At the ML-DFT-HSE06 level, Ba₂SnIrO₆ [P2₁/c] shows an optical birefringence of 0.089.
At the ML-DFT-HSE06 level, Ba₄In₂O₇ [P6₃/mmc] shows an optical birefringence of 0.025.
According to ML-DFT-HSE06, PbLaCuS₃ [Pnma] has an optical birefringence of 0.101.
According to ML-r²SCANh, of the electrons alone, at long wavelengths, HfSe₂O₈ [P2₁3] has an optical birefringence of 0.000.